Surrogate-model predictions

At the estimated HSE06 level, the V_Hf defect in the first coordination shell of the La-on-Hf substitution in monoclinic HfO2 (remark: shallow levels aren't counted) shows a (0/-1) level measured from the valence band maximum of 1.12 eV.